Machine-learning estimates, not calculations

With estimated r²SCAN+rVV10, we obtain for CoGa3(001) on a Pd3Sn(100) substrate an interfacial work of separation of 3.93 J/m^2.
With estimated r²SCAN+rVV10, we obtain for ZrMo2O8(20-1) on a Xe(111) substrate an interfacial work of separation of 0.15 J/m^2.